# ML estimates for materials that may not exist (not calculations)

YHf4N5 [C2/m], neutral N vacancy, N-rich by ML-r2SCAN => defect formation energy 3.71 eV
UNa₃N₃ [#59] by ML-r2SCAN => hole effective mass mh* 1.80 m_0
Ra3Gd2WO9 [P63mc] by ML-r2SCAN => hole effective mass mh* 3.4 m_0
AgMg(110) on AlF3(10−10) (rhombohedral trifluoride structure) by ML-r2SCAN+rVV10 with HSE06 band edges => barrier height ΦBn 2.34 eV
amorphous Ir63Ta37 oxide by ML-r2SCAN with HSE06's shift (remark: a learned potential made the glass; this method failed a lab check) => predicted Tauc gap 3.89 eV
melt-quenched amorphous tungsten barium oxynitride (Ba/(W+Ba) = 0.31, N/(N+O) = 0.49) by ML-r2SCAN+rVV10 (remark: a learned potential made the glass) => mass density 7.14 g/cm³
Mg2HfZr3N6 [P3m1], (01-13) surface by ML-r2SCAN => γ_surf 1.80 J m⁻²
Pmc21 AlInN2(110) [wurtzite (10-10)] on Cm ScAl3N4(010) [wurtzite (11-20)] by ML-r2SCAN+rVV10 (remark: this method failed a lab check) => W_sep 2.41 J m⁻²
VMnZn₃N₄ (100) [#4] by ML-r2SCAN => γ_surf 1.05 J m⁻²
Hf4CN [Cmmm], Hf and C on each other's sites, charge: 0 by ML-r2SCAN => energy required to interchange two atoms on nearby lattice sites 8.22 eV
PbNiV₂Mg₆Y₆O₁₆ [#2], for T = 300 K by ML-r2SCAN+U => κL (isotopically pure) 4.8 W/m·K
RuBi₂ZnMg₂ [#84] by ML-r2SCAN => bulk elastic modulus 62 GPa
Bi₄Nb₂GdO₁₂ [#21] by ML-r2SCAN => predicted E_gap 0.00 eV
Hf₂LaSb (001) [#131] by ML-PBEsol => γ_surf 0.87 J m⁻²
Ti [#194], Cu in dilute solid solution by ML-r2SCAN => dissolution energy from the elemental solute 0.38 eV
Al₃Sc₄Zn₃Ge₃N₁₃ [#20] by ML-HSE06 => predicted E_gap 3.42 eV
RaP₂TeO₈ [#14], point defect La(Ra) by ML-HSE06 (remark: further charges may be stable) => transition level ε(0/+) measured from the VBM 3.79 eV
a-Hf₀.₆₁As₀.₃₉ by ML-r2SCAN+rVV10 (remark: a learned potential made the glass) => mass density 11.61 g/cm³
SiNi2TeAs9S2 [P1], As vacancy by ML-DD-RSH-CAM (remark: further charges may be stable) => transition level ε(-/0) measured from the VBM 0.39 eV
hexagonal gallium(II) sulfide (0001) grown on fluorite-type PtIn₂ (111) by ML-r2SCAN+rVV10 (remark: this method failed a lab check) => W_sep 0.36 J m⁻²
K₂XeF₈ [#44] by ML-HSE06 => predicted E_gap 4.33 eV
Zn₂CdMg₂₈SrO₃₂ [#139] by ML-HSE06 => predicted E_gap 4.80 eV
interface of sodium antimonate with barium titanate, (001) orientation, at the in-plane lattice constant of BaTiO₃ by an ML model of a dielectric-dependent hybrid+SOC (remark: this method failed a lab check) => Ev(NaSbO₃) - Ev(BaTiO₃) -0.83 eV
TiTlS₂ [#5] by ML-HSE06 => predicted E_gap 0.89 eV
Tl2TiS3 [C2/c] by ML-r2SCAN => clamped-ion permittivity ε∞ computed with the r2SCAN functional 8.6
CrTb₃Se₆ [#58] by ML-r2SCAN => static dielectric constant ε0 20.3
Bi₇Hg₂Nd (331) [#221] by ML-r2SCAN => γ_surf 0.32 J m⁻²
cubic lithium iodide (100)/orthorhombic molybdenum trioxide (100) junction by ML-r2SCAN+rVV10 with HSE06 band edges => Ev(LiI) - Ev(MoO₃) 2.90 eV
BeNb₂Ge [#11] by ML-r2SCAN => modulus of rigidity (G) 121 GPa
Cu₃Pt₄Sb₅ [#2] by ML-r2SCAN => bulk elastic modulus 125 GPa
Cd0.125Mg0.875Se/In0.5625Ga0.4375As0.5625Sb0.4375 on GaAs(001) by ML-HSE06+SOC (remark: this method failed a lab check) => Ev(Cd₀.₁₂₅Mg₀.₈₇₅Se) - Ev(In₀.₅₆₂₅Ga₀.₄₃₇₅As₀.₅₆₂₅Sb₀.₄₃₇₅) -2.25 eV
Sn₃GeAl₈ [#71] by ML-r2SCAN => αV/3 at 300 K 14.2 ×10⁻⁶ K⁻¹